{"compound": "Ba3In on a-HfO2", "method": "ML-DFT-r2SCAN", "remark": "a learned potential made the glass", "unrelaxed work of separation [J/m²]": 2.35}
{"compound": "Ir3Si on amorphous Al2O3", "method": "ML-DFT-r2SCAN", "remark": "a learned potential made the glass", "unrelaxed work of separation [J/m²]": 1.45}
{"compound": "Sn3Ti on a-ZrO2, with 4.5 O/nm² at the interface", "method": "ML-DFT-r2SCAN", "remark": "a learned potential made the glass", "unrelaxed work of separation [J/m²]": 2.86}
{"compound": "largely disordered BeIr on a-SiO2", "method": "ML-DFT-r2SCAN", "remark": "a learned potential made the glass", "unrelaxed work of separation [J/m²]": 1.79}
{"compound": "crystalline Mo3Ti on amorphous Al2O3", "method": "ML-DFT-r2SCAN", "remark": "a learned potential made the glass", "unrelaxed work of separation [J/m²]": 2.72}
{"compound": "crystalline PdRe on amorphous Al2O3", "method": "ML-DFT-r2SCAN", "remark": "a learned potential made the glass", "unrelaxed work of separation [J/m²]": 1.69}
{"compound": "largely disordered CdTc on a-ZrO2, with 4.5 O/nm² at the interface", "method": "ML-DFT-r2SCAN", "remark": "a learned potential made the glass", "unrelaxed work of separation [J/m²]": 2.59}
{"compound": "MoSb on a-HfSiO4", "method": "ML-DFT-r2SCAN", "remark": "a learned potential made the glass", "unrelaxed work of separation [J/m²]": 0.16}
{"compound": "CaLa on a-HfO2", "method": "ML-DFT-r2SCAN", "remark": "a learned potential made the glass", "unrelaxed work of separation [J/m²]": 2.99}
{"compound": "largely disordered BaY on amorphous HfO2", "method": "ML-DFT-r2SCAN", "remark": "a learned potential made the glass", "unrelaxed work of separation [J/m²]": 3.22}
{"compound": "crystalline CdCa on a-HfO2", "method": "ML-DFT-r2SCAN", "remark": "a learned potential made the glass", "unrelaxed work of separation [J/m²]": 2.62}
{"compound": "CoPt on a-HfO2", "method": "ML-DFT-r2SCAN", "remark": "a learned potential made the glass", "unrelaxed work of separation [J/m²]": 1.79}
{"compound": "ZrSb3 on a-ZrO2", "method": "ML-DFT-r2SCAN", "remark": "a learned potential made the glass", "unrelaxed work of separation [J/m²]": 1.02}
{"compound": "largely disordered FeMg on a-HfO2", "method": "ML-DFT-r2SCAN", "remark": "a learned potential made the glass", "unrelaxed work of separation [J/m²]": 2.78}
{"compound": "Ir3Ru on a-HfO2", "method": "ML-DFT-r2SCAN", "remark": "a learned potential made the glass", "unrelaxed work of separation [J/m²]": 1.97}
{"compound": "crystalline MoTiN2 on amorphous ZrO2", "method": "ML-DFT-r2SCAN", "remark": "a learned potential made the glass", "unrelaxed work of separation [J/m²]": 2.13}
{"compound": "Zr3Bi on amorphous SiO2", "method": "ML-DFT-r2SCAN", "remark": "a learned potential made the glass", "unrelaxed work of separation [J/m²]": 0.86}
{"compound": "Bi3Pd on a-HfO2", "method": "ML-DFT-r2SCAN", "remark": "a learned potential made the glass", "unrelaxed work of separation [J/m²]": 0.17}
{"compound": "FeIr on a-ZrO2", "method": "ML-DFT-r2SCAN", "remark": "a learned potential made the glass", "unrelaxed work of separation [J/m²]": 2.20}
{"compound": "crystalline Ni3Ti on a-HfO2, with 7 O/nm² at the interface", "method": "ML-DFT-r2SCAN", "remark": "a learned potential made the glass", "unrelaxed work of separation [J/m²]": 3.93}
{"compound": "crystalline Zr3AlC4 on amorphous HfSiO4", "method": "ML-DFT-r2SCAN", "remark": "a learned potential made the glass", "unrelaxed work of separation [J/m²]": 2.29}
{"compound": "RhTi on a-Al2O3, with 7 O/nm² at the interface", "method": "ML-DFT-r2SCAN", "remark": "a learned potential made the glass", "unrelaxed work of separation [J/m²]": 3.06}
{"compound": "CaCo on amorphous HfO2", "method": "ML-DFT-r2SCAN", "remark": "a learned potential made the glass", "unrelaxed work of separation [J/m²]": 2.56}
{"compound": "crystalline Zr3Hf on a-Al2O3, with 7 O/nm² at the interface", "method": "ML-DFT-r2SCAN", "remark": "a learned potential made the glass", "unrelaxed work of separation [J/m²]": 2.36}
{"compound": "InRu on a-Al2O3", "method": "ML-DFT-r2SCAN", "remark": "a learned potential made the glass", "unrelaxed work of separation [J/m²]": 0.48}
{"compound": "crystalline NbTiN2 on a-ZrO2, with 2 O/nm² at the interface", "method": "ML-DFT-r2SCAN", "remark": "a learned potential made the glass", "unrelaxed work of separation [J/m²]": 3.63}
{"compound": "Ta3Lu on a-Al2O3", "method": "ML-DFT-r2SCAN", "remark": "a learned potential made the glass", "unrelaxed work of separation [J/m²]": 3.41}
{"compound": "crystalline HfW on a-Al2O3", "method": "ML-DFT-r2SCAN", "remark": "a learned potential made the glass", "unrelaxed work of separation [J/m²]": 3.88}
{"compound": "largely disordered TiBe on a-ZrO2, with 4.5 O/nm² at the interface", "method": "ML-DFT-r2SCAN", "remark": "a learned potential made the glass", "unrelaxed work of separation [J/m²]": 4.18}
{"compound": "IrSi on amorphous ZrO2", "method": "ML-DFT-r2SCAN", "remark": "a learned potential made the glass", "unrelaxed work of separation [J/m²]": 2.07}
{"compound": "largely disordered Al3Ir on a-HfO2", "method": "ML-DFT-r2SCAN", "remark": "a learned potential made the glass", "unrelaxed work of separation [J/m²]": 2.64}
{"compound": "La3Hf on amorphous SiO2", "method": "ML-DFT-r2SCAN", "remark": "a learned potential made the glass", "unrelaxed work of separation [J/m²]": 2.88}